Compound; Functional; Interfacial energy σ [J m⁻²]
film of Ta3B4 on GaAs(100); ML-r²SCAN; 1.78
film of Nb3In on AlN(10-10); ML-r²SCAN; 2.07
film of Na on O-terminated diamond(100); ML-r²SCAN; -3.38
Hf5Sn3 on Ga2AsP(110); ML-r²SCAN; 0.02